Estimates for ideal, clean interfaces

* PdCu3(110) [Pm-3m]/Ni(111) [Fm-3m] junction: ML-predicted r2SCAN+rVV10 work of separation 3.29 J/m²
* I41md TaAs(101) on P6/mmm BaAg5(10-10): ML-predicted r2SCAN+rVV10 work of separation 2.02 J/m²
* P4/mcc NbTe4(110) on Im-3m Ta(110): ML-predicted r2SCAN+rVV10 work of separation 2.57 J/m²
* Fm-3m KCl(100) on Pnma GaO2H(100): ML-predicted r2SCAN+rVV10 work of separation 0.41 J/m²
* I41md NbP(001) on R-3c RhF3(10-14): ML-predicted r2SCAN+rVV10 (remark: this method failed a lab check: work of separation) work of separation 4.1 J/m²
* NiAl(110) [Pm-3m]/Sn(100) [I4_1/amd] junction: ML-predicted r2SCAN+rVV10 work of separation 1.61 J/m²
* P-3m1 Er2O2Se(01-11) on P-3m1 Tm2O2S(01-11): ML-predicted r2SCAN+rVV10 work of separation 1.62 J/m²
* BaNbO3(100) [Pm-3m]/Na(110) [Im-3m] junction: ML-predicted r2SCAN+rVV10 work of separation 0.69 J/m²
* BaNiF6(11-20) [R-3m]/LaLuO3(100) [Pnma] junction: ML-predicted r2SCAN+rVV10 work of separation 1.21 J/m²
* Ru2B3(10-10) [P6_3/mmc]/LaS(100) [Fm-3m] junction: ML-predicted r2SCAN+rVV10 work of separation 2.32 J/m²
* P63/mmc Dy(10-10) on Fdd2 Y3Ge5(001): ML-predicted r2SCAN+rVV10 work of separation 2.46 J/m²
* Mg2Si(110) [Fm-3m]/AgInSe2(101) [I-42d] junction: ML-predicted r2SCAN+rVV10 work of separation 1.07 J/m²
* LaAlO3(10−10)–Ce(111) interface: ML-predicted r2SCAN+rVV10 (remark: this method failed a lab check: a work of adhesion's change between two substrates) work of separation 1.95 J/m²
* P4/mmm NbRu(101) on Pnma YF3(010): ML-predicted r2SCAN+rVV10 (remark: this method failed a lab check: work of separation) work of separation 1.24 J/m²
* ZrN(100) [Fm-3m]/TiSi2(010) [Cmcm] junction: ML-predicted r2SCAN+rVV10 work of separation 2.43 J/m²
* Im-3m Mo(100) on Pmmn Ag3Sn(001): ML-predicted r2SCAN+rVV10 work of separation 3.19 J/m²